Formula & Symmetry & Theory & Remark & Result \\
\hline
amorphous Sb78Y22 oxide & - & ML-r2SCAN meta-GGA & a learned potential made the glass & formation energy -2.13 eV/atom \\
amorphous B0.6Si0.4O1.03N0.44 on GaN & - & ML-r²SCAN with hybrid band edges & a learned potential made the glass; this method failed a lab check & electron barrier 4.08 eV \\
NbCo$_2$C$_2$ & I4/mmm, #139 & ML-DFT (PBEsol) & - & phonon-limited resistivity at 300 K 18.8 μΩ cm \\
glassy As$_4$Ge$_{12}$Si$_{27}$Te$_{57}$ & - & ML-r²SCAN with HSE06's shift & a learned potential made the glass; this method failed a lab check & predicted Tauc gap 0.95 eV \\
C$_6$H$_{11}$NO$_2$ & P-1, #2 & ML-r2SCAN meta-GGA & - & electronic permittivity 2.41 \\
Sn$_4$Bi$_2$Rh$_6$Pb$_3$W$_9$ & I-4, #82 & ML-r2SCAN meta-GGA & - & predicted band gap 0.29 eV \\
Ba$_2$MgAsP (1 0 0) & C2/m, #12 & ML-r2SCAN meta-GGA & - & ionization energy 2.92 eV \\
Al$_{0.6875}$In$_{0.3125}$As/AlSb$_{0.375}$As$_{0.625}$ heterojunction, coherently strained to (001)-oriented AlAs$_{0.375}$Sb$_{0.625}$ & - & ML-HSE06 with spin–orbit coupling & this method failed a lab check & electron barrier from the first layer into the second 0.08 eV \\